# Output of a DFT surrogate for known or invented materials

ML-DFT (r2SCAN) predicts that the (210) surface of Pa5Ni4In [P4/m] has a specific surface energy of 1.54 J/m^2. ML-DFT (r2SCAN) gives a (101)-oriented surface of zirconium scandium nitride Zr4ScN [Imma] a specific surface energy of 1.72 J/m^2. ML-r2SCAN+rVV10 predicts that NbTeOF7 (201) [Pnma] has a specific surface energy of 0.23 J/m^2. ML-DFT (PBEsol) predicts that the (10-10) surface of SrIr2Al3 [P6/mmm] has a specific surface energy of 1.23 J/m^2.